tetragonal NbMnRu$_{2}$ intermetallic in P4/mmm, no. 123, neutral Mn vacancy defect, manganese-rich environment by ML-r2SCAN → formation energy E$_{f}$ 2.59 eV
tetragonal lutetium pyrogermanate, neutral O vacancy defect, oxygen-rich environment by ML-r2SCAN → formation energy E$_{f}$ 3.72 eV